Machine-learning estimates, not calculations

hexagonal Pd2Si (11-21) covered by hexagonal Zr (0001); ML-predicted r²SCAN+rVV10; work per unit area to separate the interface into two free surfaces 3.81 J/m2
Fm-3m Ir(100) on C2/m Ga2O3(100); ML-predicted r²SCAN+rVV10 (remark: this method failed a lab check: work of separation); work per unit area to separate the interface into two free surfaces 1.05 J/m2
cubic Pt (111) covered by tetragonal CuAu (001); ML-predicted r²SCAN+rVV10; work per unit area to separate the interface into two free surfaces 4.31 J/m2
Pm-3m LaPd3(100) on Im-3m K(100); ML-predicted r²SCAN+rVV10; work per unit area to separate the interface into two free surfaces 1.35 J/m2
hexagonal Sc5Si3 (0001) covered by trigonal Ti2O (0001); ML-predicted r²SCAN+rVV10; work per unit area to separate the interface into two free surfaces 3.63 J/m2
cubic CdTe (100) covered by orthorhombic AlTaO4 (010); ML-predicted r²SCAN+rVV10; work per unit area to separate the interface into two free surfaces 0.55 J/m2
Cmcm CaAg(010) on Fm-3m Ir(110); ML-predicted r²SCAN+rVV10; work per unit area to separate the interface into two free surfaces 3 J/m2
tetragonal Ta2B (101) covered by cubic ScAl3 (100); ML-predicted r²SCAN+rVV10; work per unit area to separate the interface into two free surfaces 4.05 J/m2
Ti-ended 312 MAX-type Ti3AlC2 (0001)/Na (110) interface; ML-predicted r²SCAN+rVV10 (remark: this method has passed no lab check, and failed one on pairs that react); reversible work per unit area to separate the interface into two free surfaces 1.31 J/m2
orthorhombic Pb2OClF (010) covered by orthorhombic SrZrO3 (010); ML-predicted r²SCAN+rVV10; work per unit area to separate the interface into two free surfaces 0.53 J/m2
rhombohedral InF3 (10-14) covered by tetragonal ZnP2 (001); ML-predicted r²SCAN+rVV10; work per unit area to separate the interface into two free surfaces 1.04 J/m2
hexagonal WSe2 (0001) covered by cubic Co2FeAl (111); ML-predicted r²SCAN+rVV10 (remark: this method failed a lab check: work of separation); work per unit area to separate the interface into two free surfaces 0.95 J/m2
P6222 NbGe2(0001) on F-43m GaSb(111)A; ML-predicted r²SCAN+rVV10 (remark: this method failed a lab check: work of separation); work per unit area to separate the interface into two free surfaces 1.44 J/m2
trigonal Te (10-10) covered by monoclinic SrGa4O7 (100); ML-predicted r²SCAN+rVV10; work per unit area to separate the interface into two free surfaces 0.44 J/m2
orthorhombic Cu3Sn (001) covered by cubic TaC (100); ML-predicted r²SCAN+rVV10; work per unit area to separate the interface into two free surfaces 1.62 J/m2
cubic Co2FeAl (111) covered by cubic CoGa (110); ML-predicted r²SCAN+rVV10; work per unit area to separate the interface into two free surfaces 3.35 J/m2
cubic PbSe (100) covered by cubic AcH2 (111); ML-predicted r²SCAN+rVV10 (remark: this method failed a lab check: work of separation); work per unit area to separate the interface into two free surfaces 1.15 J/m2
cubic Mg2Sn (110) covered by cubic LaBi (100); ML-predicted r²SCAN+rVV10 (remark: this method failed a lab check: work of separation); work per unit area to separate the interface into two free surfaces 1.1 J/m2
hexagonal Hf5Si3 (10-10) covered by cubic CoAl (110); ML-predicted r²SCAN+rVV10; work per unit area to separate the interface into two free surfaces 4.1 J/m2
monoclinic In6S7 (100) covered by cubic Ag (110); ML-predicted r²SCAN+rVV10 (remark: this method failed a lab check: work of separation); work per unit area to separate the interface into two free surfaces 1.2 J/m2
orthorhombic Sr2GeSe4 (100) covered by cubic Rh2P (110); ML-predicted r²SCAN+rVV10 (remark: this method failed a lab check: work of separation); work per unit area to separate the interface into two free surfaces 0.98 J/m2
cubic ScS (100) covered by cubic PtSn2 (110); ML-predicted r²SCAN+rVV10; work per unit area to separate the interface into two free surfaces 1.13 J/m2
hexagonal Ru (0001) covered by hexagonal CuS (0001); ML-predicted r²SCAN+rVV10; work per unit area to separate the interface into two free surfaces 2.53 J/m2
tetragonal MoO2 (100) covered by orthorhombic ZrPtGe (101); ML-predicted r²SCAN+rVV10; work per unit area to separate the interface into two free surfaces 2.26 J/m2